Estimated by a model fitted to DFT

α-Al2O3 [R-3c], P on Al's site next to Zn on Al's site
functional: estimated HSE06
E<sub>b</sub> for neutral defects (> 0 is attractive): 4.13 eV

GaAs (gallium arsenide), O dopant on an As site paired with a Ca dopant on a Ga site
functional: ML-predicted HSE06
E<sub>b</sub> for Ca<sub>Ga</sub> (q = -1) + O<sub>As</sub> (q = -1) ⇌ (Ca<sub>Ga</sub>–O<sub>As</sub>) (q = -2) (> 0 is attractive): 0.98 eV

InGaZnO<sub>4</sub> (IGZO) [P2/m, #10], Mn in an interstitial position paired with a Ge dopant on a Ga site, atomically ordered alloy
functional: surrogate HSE06
E<sub>b</sub> for Ge<sub>Ga</sub> (q = +1) + Mn<sub>i</sub> (q = +3) ⇌ (Ge<sub>Ga</sub>–Mn<sub>i</sub>) (q = +4) (> 0 is attractive): -1.15 eV

C [Fd-3m], As migration by the interstitial mechanism, diamond-cubic, charge +3
functional: ML-predicted r2SCAN
migration barrier: 3.68 eV

tetragonal zirconia, interstitial Ru diffusion, net charge +4
functional: estimated r2SCAN
migration barrier: 2.36 eV

AlN (aluminum nitride), Cd dopant on an Al site paired with a C dopant on an Al site
functional: ML-estimated HSE06
remark: shallow levels aren't counted
(3−/2−) triple acceptor level below the conduction band: 0.24 eV

HfZrO<sub>4</sub> (HZO) [Pc, #7], P dopant on a Zr site paired with a C dopant on an O site, atomically ordered alloy
functional: ML-HSE06
E<sub>b</sub> for C<sub>O</sub> (q = -2) + P<sub>Zr</sub> (q = -3) ⇌ (C<sub>O</sub>–P<sub>Zr</sub>) (q = -5) (> 0 is attractive): 0.05 eV

diamond-cubic Ge [Fd-3m], F on Ge's site next to interstitial Ge
functional: ML-estimated HSE06
remark: shallow levels aren't counted
(0/+) donor level above the valence band: 0.49 eV

garnet YAG, interstitial vanadium diffusion, net charge +5
functional: estimated r2SCAN
migration barrier: 1.49 eV

zinc-blende SiGe [F-43m], B on Si's site next to Sb on Ge's site, an ordered alloy
functional: ML-estimated HSE06
E<sub>b</sub> for Fermi energy at the valence band edge (> 0 is attractive): 0.51 eV

GaN (gallium nitride), Ga interstitial paired with a Be dopant on a Ga site
functional: ML-HSE06
remark: shallow levels aren't counted
(0/2+) transition level above the valence band: 2.94 eV

rhombohedral LaAlO3 [R-3c], Ca on La's site next to interstitial Cr
functional: ML-predicted HSE06
remark: shallow levels aren't counted
(−/0) acceptor level above the valence band: 4.32 eV

monoclinic hafnium oxide, interstitial Ru diffusion, triply positive
functional: ML-predicted r2SCAN
migration barrier: 3.49 eV

cuprite cuprous oxide, interstitial In diffusion, triply positive
functional: surrogate HSE06
migration barrier: 0.53 eV

c-boron nitride, Sc dopant on a B site paired with a Lu dopant on a B site
functional: ML-HSE06
remark: shallow levels aren't counted
(−/0) acceptor level below the conduction band: 0.02 eV

TiO2 [I41/amd], Co migration by the interstitial mechanism, anatase, charge +1
functional: estimated r2SCAN
migration barrier: 0.85 eV

tetragonal tin monoxide, migration of the S<sub>O</sub>–Va<sub>O</sub> pair, doubly positive
functional: surrogate r2SCAN
migration barrier: 1.38 eV

bulk 2H-tungsten diselenide, interstitial Si diffusion, doubly positive
functional: estimated r2SCAN
migration barrier: 1.31 eV

rhombohedral lithium tantalate, migration of the As<sub>O</sub>–Va<sub>O</sub> pair, triply positive
functional: ML-HSE06
migration barrier: 2.32 eV

beta-Ga2O3 [C2/m], Ni on Ga's site next to interstitial H
functional: ML-predicted HSE06
E<sub>b</sub> for Fermi energy at the conduction band edge (> 0 is attractive): 0.85 eV

quartz (silica) [P3<sub>2</sub>21, #154], O interstitial paired with Na in an interstitial position
functional: estimated HSE06
E<sub>b</sub> for Na<sub>i</sub> (q = +1) + O<sub>i</sub> (q = -2) ⇌ (Na<sub>i</sub>–O<sub>i</sub>) (q = -1) (> 0 is attractive): 2.9 eV

rutile tin dioxide [P4<sub>2</sub>/mnm, #136], W dopant on a Sn site paired with an Al dopant on a Sn site
functional: ML-HSE06
remark: shallow levels aren't counted
(0/+) donor level above the valence band: 2.69 eV

zinc-blende InP [F-43m], Ga on P's site next to Li on In's site
functional: ML-HSE06
remark: shallow levels aren't counted
(0/2+) transition level above the valence band: 0.72 eV

CdTe (cadmium telluride), migration of the N<sub>Te</sub>–Va<sub>Te</sub> pair, singly negative
functional: ML-estimated r2SCAN
migration barrier: 2.06 eV